Learned estimates of DFT results for possibly hypothetical materials (not first-principles results):

compound & theory & E$_c$ − E$_F$ at the interface [eV] \\
\hline
Pt (001) on a MoO$_3$ (100) (molybdite type) substrate & ML-r²SCAN+rVV10 with HSE06 band edges & 0.4 \\
Cd(0001) on ZnF2(110) (rutile structure) & ML-r²SCAN+rVV10 with HSE06 band edges & 0.6 \\
Co (0001) on a PbF$_2$ (111) (fluorite type) substrate & ML-r²SCAN+rVV10 with HSE06 band edges & 2.3 \\
Na(110) on Ca-ended CaSnO3(010) (orthorhombic perovskite structure) & ML-r²SCAN+rVV10 with HSE06 band edges & 0.2 \\
Al (001) on a LaAlO$_3$ (10$\bar{1}$0) (rhombohedral perovskite type) substrate & ML-r²SCAN+rVV10 with HSE06 band edges & 1.3 \\
Ta (110) on a WO$_3$ (010) (monoclinic tungsten trioxide type) substrate & ML-r²SCAN+rVV10 with HSE06 band edges & -0.2 \\
CuZn(110) on Al2O3(100) (β-gallia structure) & ML-r²SCAN+rVV10 with HSE06 band edges & 3.0 \\
CuZn (110) on an AlF$_3$ (11$\bar{2}$0) (rhombohedral trifluoride type) substrate & ML-r²SCAN+rVV10 with HSE06 band edges & 1.7 \\
Pt (001) on a PbF$_2$ (110) (fluorite type) substrate & ML-r²SCAN+rVV10 with HSE06 band edges & 3.2 \\
AgMg (110) on a LiNbO$_3$ (11$\bar{2}$0) (lithium niobate type) substrate & ML-r²SCAN+rVV10 with HSE06 band edges & 0.6 \\
Hf (0001) on a MgGa$_2$O$_4$ (001) (spinel type) substrate & ML-r²SCAN+rVV10 with HSE06 band edges & 0.7 \\
TiAl (101) on a ZnAl$_2$O$_4$ (001) (spinel type) substrate & ML-r²SCAN+rVV10 with HSE06 band edges & 1.9 \\
Os(0001) on Al-ended LiAlO2(101) (γ-LiAlO2 structure) & ML-r²SCAN+rVV10 with HSE06 band edges & 3.4 \\
Au (111) on a Sr-terminated SrHfO$_3$ (010) (orthorhombic perovskite type) substrate & ML-r²SCAN+rVV10 with HSE06 band edges & 3.7 \\
Os (0001) on a Sr-terminated SrHfO$_3$ (101) (orthorhombic perovskite type) substrate & ML-r²SCAN+rVV10 with HSE06 band edges & 2.8 \\
Ir (111) on a Sr$_2$TiO$_4$ (001) (K2NiF4 type) substrate & ML-r²SCAN+rVV10 with HSE06 band edges & 1.3 \\
Au (111) on a NaCl (110) (rock salt type) substrate & ML-r²SCAN+rVV10 with HSE06 band edges & 3.6 \\
Pb(111) on ZnF2(110) (rutile structure) & ML-r²SCAN+rVV10 with HSE06 band edges & 0.6 \\
Na (110) on an AlF$_3$ (01$\bar{1}$2) (rhombohedral trifluoride type) substrate & ML-r²SCAN+rVV10 with HSE06 band edges & 1.7 \\
V(110) on SrHfO3(001) (orthorhombic perovskite structure) & ML-r²SCAN+rVV10 with HSE06 band edges & 1.1 \\
W (110) on a SrHfO$_3$ (001) (orthorhombic perovskite type) substrate & ML-r²SCAN+rVV10 with HSE06 band edges & 1.5 \\
CuPd (110) on an AlN (11$\bar{2}$0) (wurtzite type) substrate & ML-r²SCAN+rVV10 with HSE06 band edges & 3.3 \\
Ag(001) on LiNbO3(11−20) (lithium niobate structure) & ML-r²SCAN+rVV10 with HSE06 band edges & 0.7 \\
Au (001) on an Y$_2$SiO$_5$ ($\bar{1}$11) (X2 oxyorthosilicate type) substrate & ML-r²SCAN+rVV10 with HSE06 band edges & 3.7 \\